Estimates, from a fitted model

Columns: ML-estimated lattice thermal conductivity [W m⁻¹ K⁻¹]; ML-estimated thermal conductivity [W/(m K)]
Ba3Ag3As4P: 1.54 1.2
CoSi0.99Ge0.01: 9.8 7.6
Nb₀.₈₆CoSb₀.₉₆Ir₀.₀₄: 4.24 6.6
C2 Ga1 Hf4 Se1 (No. 187): 11.7 20
Ca3 Na1 O6 Sb1: 2.46 2.4
Ga2 Ho1 Ti3: 7.4 10
Zn₀.₀₇InAg₀.₉₃Se₂: 0.433 0.8
Pb₀.₈₇Sn₀.₁₃S: 0.89 0.9
Bi4 K4 Sr3: 0.89 0.9
Cu2 Ge9 Ho1: 2.12 15
Al3 Fe2 La9 S18 Te2: 1.32 1.1
Mg2 Sr1 Zr2: 4.00 15
Pt1 Sb1 Ti1: 4.57 4.5
Au2 Ca1 Mg2: 2.54 55
Bi2 Pt2 Yb1: 1.61 12
Bi0.8Sb1.2Te3: 1.09 1.2
CoSi₀.₉Ge₀.₁ (No. 198): 7.1 5.4
Li2Cd5Sn3: 1.40 38
Ga1 Nb1 Ru2: 6.4 7.6
Eu2 Hg1 Sb2: 0.58 0.9
Bi5 Mn1 Y3: 1.52 7.6
In₀.₉₈Ga₀.₀₂As: 14.0 14
Bi1 Ga2 Sb1: 6.9 7.5
Al1 Ge1 Ir2: 5.5 17
Bi2 Fe1 O1: 2.68 5.6
Al1 O3 P1 S1: 4.08 3.6
Ca5In2Ni6: 3.42 30
La0.89Os4Sb11.419Sn0.601: 1.62 2.1
Bi2AsO2: 1.19 1.1
RuPt3: 8.1 58
Al2 Hf2 Te8 Zn1: 1.16 0.8
Cu2 Mg1 Sn1 Te4: 2.79 2.4